Estimated by a model fitted to DFT

We ran ML-predicted r2SCAN+rVV10 on AgInS2 (101) [I-42d] on CdSnP2 (101) [I-42d] and found that its work of separation is 1 J/m².

We ran ML-predicted r2SCAN+rVV10 on Si-terminated CoSi (111) (FeSi type) covered by Be (0001) (remark: this method has passed no lab check, and failed one on pairs that react) and found that its work of separation is 3.6 J/m².